Machine-learning estimates, not calculations

baddeleyite (zirconia), In on the Zr site next to N on the O site (InZr–NO) by ML-predicted DFT-HSE06 → binding energy ((In(Zr)-N(O)) (q = +6) from In(Zr) (q = +1) + N(O) (q = +5), positive if bound) 1.26 eV
ZnO in P63mc, Te migration by the interstitial mechanism, wurtzite, charge +2 by estimated DFT-r2SCAN → migration barrier 0.79 eV
InGaZnO4 in P2/m, Ba on Zn's site next to Zr on Zn's site, an ordered alloy by surrogate DFT-HSE06 → binding energy ((Ba(Zn)-Zr(Zn)) (q = +2) from Ba(Zn) (q = 0) + Zr(Zn) (q = +2), positive if bound) 0.19 eV
hexagonal lanthanum oxide, vacancy-assisted diffusion of substitutional Ga on O sites, q=-1 by ML-DFT-r2SCAN → migration barrier 2.7 eV
zinc blende SiGe, B on the Ge site next to N on the Ge site (BGe–NGe), alloy with ordered site occupancy by ML-predicted DFT-HSE06 → binding energy ((B(Ge)-N(Ge)) (q = -1) from B(Ge) (q = -1) + N(Ge) (q = 0), positive if bound) -0.02 eV
C in Fd-3m, interstitial Cu next to interstitial Fe by ML-DFT-HSE06 (remark: shallow levels aren't counted) → E(2+/1+) - E_VBM 1.43 eV
gallium nitride, Lu on the Ga site next to Mg on the Ga site (LuGa–MgGa) by ML-predicted DFT-HSE06 (remark: shallow levels aren't counted) → E(0/1-) - E_VBM 0.2 eV
gallium antimonide, vacancy-assisted diffusion of substitutional Y on Ga sites, q=+3 by ML-predicted DFT-HSE06 → migration barrier 1.96 eV
4H-silicon carbide, Au on the C site next to Cr at an interstitial site (Au(C)–Cr(i)) by ML-DFT-HSE06 → binding energy ((Au(C)-Cr(i)) (q = -2) from Au(C) (q = -2) + Cr(i) (q = 0), positive if bound) 2.09 eV
β-gallium oxide in C2/m, Li on the Ga site next to K at an interstitial site (Li(Ga)–K(i)) by ML-DFT-HSE06 → binding energy ((Li(Ga)-K(i)) (q = +1) from Li(Ga) (q = 0) + K(i) (q = +1), positive if bound) 0.9 eV
gallium arsenide, B on the Ga site next to N at an interstitial site (B(Ga)–N(i)) by ML-DFT-HSE06 → binding energy ((B(Ga)-N(i)) (q = 0) from B(Ga) (q = 0) + N(i) (q = 0), positive if bound) 0.66 eV
silicon, Bi at a substitutional site next to Cu at an interstitial site (Bi(Si)–Cu(i)) by ML-predicted DFT-HSE06 → binding energy ((Bi(Si)-Cu(i)) (q = +1) from Bi(Si) (q = +1) + Cu(i) (q = 0), positive if bound) 0.02 eV
zinc telluride, Mn(i) migration, q=+2 by ML-estimated DFT-HSE06 → migration barrier 0.67 eV
alpha-quartz silica, Ba on the Si site next to Te on the O site (BaSi–TeO) by surrogate DFT-HSE06 → binding energy (neutral pair from neutral constituents, positive if bound) 4.45 eV
aluminum arsenide, Al-site vacancy next to Cr at an interstitial site (V(Al)–Cr(i)) by ML-estimated DFT-HSE06 → binding energy (neutral pair from neutral constituents, positive if bound) 2.73 eV
hafnon (hafnium silicate), Al on the Si site next to As on the O site (AlSi–AsO) by ML-estimated DFT-HSE06 (remark: shallow levels aren't counted) → E(1+/0) - E_VBM 2.52 eV
α-quartz germanium dioxide, vacancy-assisted diffusion of substitutional C on O sites, q=-2 by estimated DFT-r2SCAN → migration barrier 3.47 eV
c-boron nitride, Hf on the B site next to O on the N site (HfB–ON) by ML-DFT-HSE06 → binding energy ((Hf(B)-O(N)) (q = -2) from Hf(B) (q = -1) + O(N) (q = -1), positive if bound) 3.32 eV
baddeleyite-type hafnium oxide, As on the Hf site next to Cu at an interstitial site (As(Hf)–Cu(i)) by ML-estimated DFT-HSE06 → binding energy (neutral pair from neutral constituents, positive if bound) 3.02 eV
Al2O3 in R-3c, Ta migration by the vacancy mechanism, corundum, on Al's site, paired with a vacancy of Al, charge -1 by estimated DFT-r2SCAN → migration barrier 2.74 eV
cassiterite (tin dioxide), Ca on the Sn site next to Si on the Sn site (CaSn–SiSn) by estimated DFT-HSE06 → binding energy (neutral pair from neutral constituents, positive if bound) 1.09 eV
orthorhombic nickel monosilicide, vacancy-assisted diffusion of substitutional Ag on Si sites by estimated DFT-r2SCAN → migration barrier 1.86 eV
rhombohedral lanthanum aluminate in R-3c, Mn on the Al site next to Ta on the Al site (MnAl–TaAl) by ML-DFT-HSE06 → binding energy ((Mn(Al)-Ta(Al)) (q = -2) from Mn(Al) (q = -2) + Ta(Al) (q = 0), positive if bound) 0.44 eV
tetragonal strontium titanate in I4/mcm, Y on the Ti site next to Zn on the Ti site (YTi–ZnTi) by ML-DFT-HSE06 (remark: shallow levels aren't counted) → E(0/1-) - E_VBM 0.46 eV